# Neural-network predictions (not calculations)

At the ML-r2SCAN+rVV10 level, Re(0001) on InTaO4(−111) (wolframite structure) (remark: this method failed a lab check) shows an interfacial cleavage energy of 1.79 J/m².
According to ML-r2SCAN+rVV10, Ru(0001) on LiF(110) (rock salt structure) (remark: this method failed a lab check) has an interfacial cleavage energy of 0.63 J/m².
According to ML-r2SCAN+rVV10, Na(110) on TiO2(100) (rutile structure) (remark: this method failed a lab check) has an interfacial cleavage energy of 1.05 J/m².
According to ML-r2SCAN+rVV10, CuZn(110) on Ta2O5(110) (B-type pentoxide structure) (remark: this method failed a lab check) has an interfacial cleavage energy of 0.89 J/m².